Surrogate-model predictions for real and hypothetical materials (not first-principles results)

Within ML-r2SCAN, a-SiO2 with a Sr3Ir metal gate (remark: a learned potential made the glass; this method failed a lab check) is found to have an effective work function of the metal on the dielectric of 2.86 eV.
a-SiO2 with an AlPb metal gate was studied in ML-r2SCAN (remark: a learned potential made the glass; this method failed a lab check), where its effective work function of the metal on the dielectric equals 3.98 eV.
Within ML-r2SCAN, crystalline PtRe on amorphous HfO2 (remark: a learned potential made the glass; this method failed a lab check) is found to have an effective work function of the metal on the dielectric of 4.80 eV.
a-Al2O3 with a crystalline MoAlC2 metal gate, interfacial oxygen 4.5 nm⁻² was studied in ML-r2SCAN (remark: a learned potential made the glass; this method failed a lab check), where its effective work function of the metal on the dielectric equals 4.16 eV.
Within ML-r2SCAN, a-Al2O3 with a Rh metal gate (remark: a learned potential made the glass; this method failed a lab check) is found to have an effective work function of the metal on the dielectric of 4.85 eV.
largely disordered TiZr on amorphous HfO2 was studied in ML-r2SCAN (remark: a learned potential made the glass; this method failed a lab check), where its effective work function of the metal on the dielectric equals 3.58 eV.
Within ML-r2SCAN, NiAl on amorphous Al2O3 (remark: a learned potential made the glass; this method failed a lab check) is found to have an effective work function of the metal on the dielectric of 3.91 eV.
a-HfSiO4 with a Ti3Cd metal gate was studied in ML-r2SCAN (remark: a learned potential made the glass; this method failed a lab check), where its effective work function of the metal on the dielectric equals 3.91 eV.
Pd3Zr on amorphous SiO2 was studied in ML-r2SCAN (remark: a learned potential made the glass; this method failed a lab check), where its effective work function of the metal on the dielectric equals 4.25 eV.
Within ML-r2SCAN, a-HfSiO4 with a HfSb metal gate (remark: a learned potential made the glass; this method failed a lab check) is found to have an effective work function of the metal on the dielectric of 4.24 eV.
Within ML-r2SCAN, Ru3Ba on amorphous ZrO2 (remark: a learned potential made the glass; this method failed a lab check) is found to have an effective work function of the metal on the dielectric of 3.57 eV.
Within ML-r2SCAN, a-HfO2 with a crystalline W3ZrC4 metal gate, interfacial oxygen 4.5 nm⁻² (remark: a learned potential made the glass; this method failed a lab check) is found to have an effective work function of the metal on the dielectric of 4.06 eV.
a-HfSiO4 with a Sr3Hf metal gate was studied in ML-r2SCAN (remark: a learned potential made the glass; this method failed a lab check), where its effective work function of the metal on the dielectric equals 3.64 eV.
Within ML-r2SCAN, Ru3Zr on amorphous SiO2 (remark: a learned potential made the glass; this method failed a lab check) is found to have an effective work function of the metal on the dielectric of 4.07 eV.
a-SiO2 with a NbV metal gate was studied in ML-r2SCAN (remark: a learned potential made the glass; this method failed a lab check), where its effective work function of the metal on the dielectric equals 3.93 eV.
Within ML-r2SCAN, a-HfSiO4 with a crystalline NbSn metal gate, interfacial oxygen 7 nm⁻² (remark: a learned potential made the glass; this method failed a lab check) is found to have an effective work function of the metal on the dielectric of 4.85 eV.
crystalline W3TcN4 on amorphous SiO2 was studied in ML-r2SCAN (remark: a learned potential made the glass; this method failed a lab check), where its effective work function of the metal on the dielectric equals 5.00 eV.
crystalline Mo3NbN4 on amorphous Al2O3 was studied in ML-r2SCAN (remark: a learned potential made the glass; this method failed a lab check), where its effective work function of the metal on the dielectric equals 3.59 eV.
Within ML-r2SCAN, a-ZrO2 with an AgTi metal gate, interfacial oxygen 2 nm⁻² (remark: a learned potential made the glass; this method failed a lab check) is found to have an effective work function of the metal on the dielectric of 3.70 eV.
Within ML-r2SCAN, a-HfO2 with a Mg3Ba metal gate, interfacial oxygen 7 nm⁻² (remark: a learned potential made the glass; this method failed a lab check) is found to have an effective work function of the metal on the dielectric of 3.31 eV.
a-HfO2 with a Hf3In metal gate, interfacial oxygen 7 nm⁻² was studied in ML-r2SCAN (remark: a learned potential made the glass; this method failed a lab check), where its effective work function of the metal on the dielectric equals 3.55 eV.
a-HfO2 with a WPd metal gate was studied in ML-r2SCAN (remark: a learned potential made the glass; this method failed a lab check), where its effective work function of the metal on the dielectric equals 4.32 eV.
Mo3W on amorphous HfO2 was studied in ML-r2SCAN (remark: a learned potential made the glass; this method failed a lab check), where its effective work function of the metal on the dielectric equals 3.83 eV.
a-HfO2 with a NiIr metal gate was studied in ML-r2SCAN (remark: a learned potential made the glass; this method failed a lab check), where its effective work function of the metal on the dielectric equals 4.55 eV.
Within ML-r2SCAN, NiMo3 on amorphous Al2O3 (remark: a learned potential made the glass; this method failed a lab check) is found to have an effective work function of the metal on the dielectric of 4.10 eV.
Within ML-r2SCAN, largely disordered TiAl on amorphous HfO2 (remark: a learned potential made the glass; this method failed a lab check) is found to have an effective work function of the metal on the dielectric of 3.70 eV.
a-ZrO2 with a crystalline AgTaC2 metal gate, interfacial oxygen 4.5 nm⁻² was studied in ML-r2SCAN (remark: a learned potential made the glass; this method failed a lab check), where its effective work function of the metal on the dielectric equals 3.99 eV.
Sr3Pd on amorphous Al2O3 with 4.5 O/nm² between them was studied in ML-r2SCAN (remark: a learned potential made the glass; this method failed a lab check), where its effective work function of the metal on the dielectric equals 3.22 eV.
Within ML-r2SCAN, a-SiO2 with a NiTi metal gate (remark: a learned potential made the glass; this method failed a lab check) is found to have an effective work function of the metal on the dielectric of 3.87 eV.
Within ML-r2SCAN, a-Al2O3 with a crystalline Al3Ir metal gate, interfacial oxygen 4.5 nm⁻² (remark: a learned potential made the glass; this method failed a lab check) is found to have an effective work function of the metal on the dielectric of 3.64 eV.
a-SiO2 with a crystalline Ni3Ru metal gate was studied in ML-r2SCAN (remark: a learned potential made the glass; this method failed a lab check), where its effective work function of the metal on the dielectric equals 4.66 eV.
Within ML-r2SCAN, a-HfSiO4 with a BaOs metal gate (remark: a learned potential made the glass; this method failed a lab check) is found to have an effective work function of the metal on the dielectric of 3.65 eV.